# Properties predicted by machine learning for known or invented materials

ML-r2SCAN+U gives Sr₄VOsO₈ in Cmmm, orthorhombic a m<sub>e</sub>* of 3.6 mₑ.

ML-DFT-r2SCAN gives Cr3Ta on amorphous HfO2 (remark: a learned potential made the glass; this method failed a lab check) an effective work function of 3.86 eV.

ML-DFT-r2SCAN predicts that a (10-12) slab of sodium tantalum nitride (Na<sub>2</sub>Ta<sub>3</sub>N<sub>4</sub>) in P-3m1 has a vacuum work function of 2.87 eV.

ML-DFT-HSE06 predicts that CoSrAsO<sub>6</sub> in P312 has an ε<sub>∞</sub> of 4.85.

ML-DFT-r2SCAN gives EuAl in Pm-3m a shear modulus of elasticity of 29.0 GPa.

ML-DFT-HSE06 predicts that Sn<sub>2</sub>Ca<sub>2</sub>PSeNO<sub>7</sub> in Pnma has a predicted energy gap of 2.94 eV.

ML-DFT-r2SCAN predicts that MgRh on GaN(10-10) has an interfacial energy of 1.32 J/m².

ML-r2SCAN+rVV10 predicts that a-Nb<sub>0.54</sub>Te<sub>0.46</sub>O<sub>2.27</sub> (remark: a learned potential made the glass) has a mass density of 4.89 g/cm3.